These calculated values have been blurred a little, so none is exact.

Based on approximate HSE06, the pairing energy for neutral defects (isolated defects minus complex) for a Si_Ga-In_Ga pair in GaN is estimated at about 0.36 eV.
For Zr(10-10)/MnTe(10-12) (remark: this method failed a lab check: work of separation), the approximate r2SCAN+rVV10 work of separation is about 3.10 J m-2.
Within approximate r2SCAN, the upper limit of the migration energy for three-dimensional diffusion for diffusion of selenium-site sulfur via selenium vacancies in bulk 2H-WSe2 (P63/mmc, #194, neutral) comes to about 5.8 eV.
Result for B for Si in plane 2 (site 4, with 1 Ti and 4 Si as neighbours) at a contact of amorphous Ti0.50Si0.50 on Si, sample 7, approximate r2SCAN (VASP, relaxed) level, segregation energy E_seg from the bulk: 0.19 eV.
